Estimates, from a fitted model

For each compound: ML-estimated electrical resistivity [μΩ cm]; ML-estimated volume per atom [Å³ per atom]; ML-estimated linear thermal expansion coefficient [10⁻⁶/K]
CeZr₂Co₆Si₆ = 44, 14.2, 9.5
SrHf2Be2Ge3 = 60, 18.0, 11.1
Pt₇Ag = 12, 15.1, 9.4
Zn₁₂FeAu₄ = 32, 15.3, 19.4
GePt₂Sc = 100, 16.2, 12.9
Hf₃SiC₂ = 33, 14.3, 7.7
Li₀.₉GaS₀.₁ = 55, 16.0, 25.6
MnNi2Se4 = 220, 17.9, 15.1
Ba₃Br = 90, 52, 27.8
gadolinium sesquicarbide = 200, 14.4, 10.6
Mn₂.₅Fe₀.₆Si₀.₅P₀.₄ = 220, 12.0, 15.7
TiAl12 = 28, 17.0, 17.6
Ti₂Te₂As = 150, 23, 14.3
Nb₂CSe = 58, 14.5, 8.8
LuIr₂Sb₂ = 110, 20, 9.5
SmSiPd₃ = 79, 16.9, 12.5